Rough figures, taken from calculations and perturbed at random

Within approximate DFT-HSE06, N on O's site next to Sc on Hf's site in monoclinic HfO2 (P21/c) (remark: N_O–Sc_Hf(+4) has rearranged away from the named sites) is found to have a binding energy Eb for (N_O–Sc_Hf)^{4+} from N_O^{4+} + Sc_Hf^{0} (energy cost of separating the pair) of 1.94 eV. The P-S pair (P_C–S_C) in 4H-silicon carbide was studied in approximate DFT-HSE06, where its binding energy Eb for EF at midgap (energy cost of separating the pair) equals -0.89 eV. The Sn-H pair (Sn_Si–H_i) in diamond cubic silicon (Fd-3m) was studied in approximate DFT-HSE06, where its binding energy Eb for (Sn_Si–H_i)^{1+} from Sn_Si^{0} + H_i^{1+} (energy cost of separating the pair) equals -0.29 eV. Within approximate DFT-HSE06, the N-N pair (N_O–N_O) in theta-alumina is found to have a binding energy Eb for neutral defects (energy cost of separating the pair) of 2.33 eV.